Within ML-r2SCAN, quasi-harmonic to first order, orthorhombic La₂SrO₄ (Pnma) is found to have a direction-averaged linear expansion coefficient α_L(300 K) computed with the r2SCAN functional of 13 ×10⁻⁶ K⁻¹.